Values estimated by a neural network for possibly hypothetical materials.

ML-r2SCAN+rVV10 and r2SCAN run on Nb3SeBr7 in P3m1 finished: longitudinal d_max = 6 pC/N
ML-r²SCAN run on Mn2Al2SeS3 in C2 finished: longitudinal d_max = 4 pC/N
ML-r²SCAN run on C11H24N2O4 in P1 finished: longitudinal d_max = 9 pC/N
ML-r2SCAN+rVV10 and r2SCAN run on BiTeF in P6_3mc finished: longitudinal d_max = 31 pC/N
ML-r²SCAN run on AsO2 in Pna2_1 finished: longitudinal d_max = 6 pC/N
ML-r²SCAN run on Pb7MoBa16O32 in C2 finished: longitudinal d_max = 4 pC/N
ML-r²SCAN run on SrAlON in Pca21 finished: longitudinal d_max = 5 pC/N
ML-r2SCAN+rVV10 and r2SCAN run on MoCu2Se4 in P1 finished: longitudinal d_max = 3 pC/N
ML-r²SCAN run on BeCaO2 in Pna2_1 finished: longitudinal d_max = 20 pC/N
ML-r2SCAN+U and HSE06 run on YFePdO4 in P2_1 finished: longitudinal d_max = 5 pC/N
ML-r²SCAN run on HfBaSi2O7 in C2 finished: longitudinal d_max = 4 pC/N
ML-r²SCAN run on Rh6Cd4O12S in I-43m finished: longitudinal d_max = 4 pC/N